Estimates from a network trained on simulations for real and hypothetical materials (not simulated directly)

At the ML-r2SCAN level, K$_{2}$Cu$_{2}$GeTe$_{3}$S (P4$_{2}$/mcm) shows a formation energy of -0.6 eV/atom.
At the ML-r2SCAN level, BaY$_{2}$Mg$_{9}$ (R$\bar{3}$m) shows a shear modulus of 21 GPa.
At the ML-r²SCAN with HSE06's shift level, a-NbAlO$_{x}$ (Nb:Al = 88:12) (remark: a learned potential made the glass; this method failed a lab check) shows an estimated Tauc gap of 4.2 eV.
According to an ML model of a learned potential, amorphous Si57Sr24Al19 oxynitride with 21% N has a density of 3.1 g/cm³.
At the ML-r²SCAN+rVV10 with HSE06 band edges level, a film of NiAl (110) on KNdTe$_{2}$ (0001) (remark: this method failed a lab check; 4f levels left out) shows an electron barrier of 1.9 eV.
At the ML-r2SCAN level, Y4Zn3IrO11 (P4322) (remark: without LO-TO splitting) shows a highest zone-center phonon of 661 cm-1.
At the ML-r²SCAN+rVV10 level, cubic Cs2PtCl6 (110)/cubic ScPdSb (100), lattice match 3 (remark: this method failed a lab check) shows a work of separation of 0.8 J/m².
According to ML-r²SCAN+rVV10, a-InHfTiO$_{x}$ (In:Hf:Ti = 66:23:11) (remark: a learned potential made the glass) has a formation energy of -2.5 eV/atom.
According to ML-r²SCAN+rVV10, Sm$_{3}$Hf$_{2}$Sb$_{2}$S$_{5}$ (P$\bar{3}$m1) has a shear modulus of 36 GPa.
At the ML-r2SCAN level, Cr$_{2}$CuZn$_{3}$(11$\bar{2}$0) (P6$_{3}$/mmc) shows a work function of 4.5 eV.
According to ML-HSE06, $\mathrm{Sb_{Te}}$ in SnTe$_{3}$O$_{8}$ (Ia$\bar{3}$) (remark: further charges may be stable) has a transition level above valence band (+1/0) of 1.3 eV.
At the ML-r2SCAN level, Nb$_{2}$VW$_{8}$ (C2/m) shows a shear modulus of 120 GPa.
At the ML-r²SCAN+D3 level, amorphous Ga21As5Se74 (remark: a learned potential made the glass) shows an estimated gap without tail states of 1.3 eV.
According to ML-r2SCAN, the Ge impurity in Cu at T = 450 K has a free energy of segregation to grain boundaries of -0.4 eV.
At the ML-r2SCAN level, a-SiYO$_{x}$ (Si:Y = 75:25) (remark: a learned potential made the glass) shows a formation energy of -3.1 eV/atom.
At the ML-r2SCAN level, TlCr2I4 (P2/m) shows an estimated band gap of 0.1 eV.